β-Ga₂O₃–β-In₁.₂₅Al₀.₇₅O₃ heterointerface, strained to β-Al₁.₅In₀.₂₅Ga₀.₂₅O₃ (001) by an ML model of a dielectric-dependent hybrid with spin–orbit coupling (remark: this method failed a lab check) => band offset CBM(β-Al₀.₇₅In₁.₂₅O₃) − CBM(β-Ga₂O₃) -0.26 eV
PbZr0.25Ti0.75O3/PbHf0.5Ti0.5O3 on SrZr0.5Hf0.5O3(001) by an ML model of a dielectric-dependent hybrid with spin–orbit coupling (remark: this method failed a lab check) => band offset CBM(PbHf₀.₅Ti₀.₅O₃) − CBM(PbZr₀.₂₅Ti₀.₇₅O₃) 0.73 eV
NaSbO₃–KTaO₃ heterointerface, strained to NdGaO₃ (001) by an ML model of a dielectric-dependent hybrid with spin–orbit coupling (remark: this method failed a lab check) => band offset CBM(KTaO₃) − CBM(NaSbO₃) 0.90 eV
β-Ga₁.₇₅In₀.₂₅O₃–β-In₀.₅Al₀.₅GaO₃ heterointerface, strained to β-Al₀.₅In₀.₂₅Ga₁.₂₅O₃ (001) by an ML model of a dielectric-dependent hybrid with spin–orbit coupling (remark: this method failed a lab check) => band offset CBM(β-Al₀.₅In₀.₅GaO₃) − CBM(β-In₀.₂₅Ga₁.₇₅O₃) 0.14 eV
β-AlGa₀.₇₅In₀.₂₅O₃–β-LuScO₃ heterointerface, strained to β-Al₁.₅Ga₀.₅O₃ (−201) by an ML model of a dielectric-dependent hybrid with spin–orbit coupling (remark: this method failed a lab check) => band offset CBM(β-LuScO₃) − CBM(β-AlIn₀.₂₅Ga₀.₇₅O₃) 1.41 eV
NaSbO₃–SrSnO₃ heterointerface, strained to SrTiO₃ (001) by an ML model of a dielectric-dependent hybrid with spin–orbit coupling (remark: this method failed a lab check) => band offset CBM(SrSnO₃) − CBM(NaSbO₃) 1.50 eV
LaInO₃–K₀.₅Ag₀.₅Ta₀.₅Nb₀.₅O₃ heterointerface, strained to Ba₀.₅Pb₀.₅TiO₃ (001) by an ML model of a dielectric-dependent hybrid with spin–orbit coupling (remark: this method failed a lab check) => band offset CBM(K₀.₅Ag₀.₅Ta₀.₅Nb₀.₅O₃) − CBM(LaInO₃) -1.84 eV
Sr₀.₅Ba₀.₅HfO₃–SrTi₀.₇₅Sn₀.₂₅O₃ heterointerface, strained to Ba₀.₅Pb₀.₅Hf₀.₇₅Sn₀.₂₅O₃ (001) by an ML model of a dielectric-dependent hybrid with spin–orbit coupling (remark: this method failed a lab check) => band offset CBM(SrSn₀.₂₅Ti₀.₇₅O₃) − CBM(Ba₀.₅Sr₀.₅HfO₃) -1.93 eV
β-In0.5Ga1.5O3/β-Al0.5In0.5GaO3 on β-Ga2O3(−201) by an ML model of a dielectric-dependent hybrid with spin–orbit coupling (remark: this method failed a lab check) => band offset CBM(β-Al₀.₅In₀.₅GaO₃) − CBM(β-In₀.₅Ga₁.₅O₃) 0.26 eV
β-Ga₁.₅Al₀.₅O₃–β-Al₁.₂₅In₀.₂₅Ga₀.₅O₃ heterointerface, strained to β-Al₀.₂₅In₀.₂₅Ga₁.₅O₃ (−201) by an ML model of a dielectric-dependent hybrid with spin–orbit coupling (remark: this method failed a lab check) => band offset CBM(β-Al₁.₂₅In₀.₂₅Ga₀.₅O₃) − CBM(β-Al₀.₅Ga₁.₅O₃) 0.46 eV
β-Ga₂O₃–β-In₀.₅Al₀.₅GaO₃ heterointerface, strained to β-Al₀.₇₅In₀.₅Ga₀.₇₅O₃ (−201) by an ML model of a dielectric-dependent hybrid with spin–orbit coupling (remark: this method failed a lab check) => band offset CBM(β-Al₀.₅In₀.₅GaO₃) − CBM(β-Ga₂O₃) 0.25 eV
Ca₀.₅Sr₀.₅SnO₃–PbSnO₃ heterointerface, strained to BaSnO₃ (001) by an ML model of a dielectric-dependent hybrid with spin–orbit coupling (remark: this method failed a lab check) => band offset CBM(PbSnO₃) − CBM(Sr₀.₅Ca₀.₅SnO₃) -0.02 eV